Estimates, from a fitted model

# ML-estimated shear modulus [GPa]; ML-estimated Debye temperature [K]
TiVRh 79 411
Pr3Cu3BiAs6 37 244
Ge0.84N0.16 44 322
LuAl2Rh5 90 357
Co6.32Al0.792Si0.008W0.88 100 456
Zr6CoSiC4 110 523
ScBe4Cu2 78 608
Er0.38Yb0.62 13 128